Task: estimate the ML-r²SCAN result for La4U2Al4V2O23 (space group P321) (temperature: 300).
Answer: isotope-pure κ_ph at T = 300 K, averaged over directions (BTE, r2SCAN) 1.62 W/mK

Q: What does ML-HSE06 give for rhombohedral Mn3WO6 (space group R-3)?
A: The estimated band gap is 2.67 eV.

Q: What does ML-r2SCAN+rVV10 give for 19.6Al2O3–32.4TiO2–32.4HfO2–15.5Y2O3 glass (mol%) (remark: a learned potential made the glass)?
A: The mass density ρ_m is 5.59 g/cm³.

Q: What does ML-r²SCAN give for the amorphous Al2O3/AlY interface (remark: a learned potential made the glass)?
A: The work of separation W_sep without relaxation is 2.65 J/m².